Surrogate-model predictions

Sc(0001)/Hf-ended SrHfO3(010) stack
functional: ML-r²SCAN+rVV10
remark: this method failed a lab check: a work of adhesion's change between two substrates
work of separation: 1.8 J m⁻²

RuAl(110)/Ru-ended RuSi(111) stack
functional: ML-r²SCAN+rVV10
remark: this method has passed no lab check, and failed one on pairs that react
work of separation: 3.8 J m⁻²

ScPt(110)/tetragonal BaTiO3(100)
functional: ML-r²SCAN+rVV10
remark: this method failed a lab check: work of separation
work of separation: 2.1 J m⁻²

Be(10-10)/NiSi(111)
functional: ML-r²SCAN+rVV10
work of separation: 3.3 J m⁻²